Q: What does ML-DD-RSH-CAM give for a Si$_{\mathrm{Al}}$ center in 2H-AgAlO$_{2}$ (remark: further charges may be stable)?
A: The donor level (+/0) above E$_{v}$ is 3.45 eV.

Q: What does ML-r2SCAN give for amorphous As63Al21Ta16 oxide (remark: a learned potential made the glass)?
A: The formation energy per atom is -2.34 eV per atom.

Q: What does ML-r2SCAN give for the (112) surface of NbIr3 in I4/mmm?
A: The r2SCAN E$_{ad}$(CO) is -2.33 eV.

Task: estimate the ML-r2SCAN+rVV10 result for Hf$_{3}$Te$_{7}$SO in Cc, #9 (remark: without LO-TO splitting).
Answer: ω$_{max}$(Γ) 548 1/cm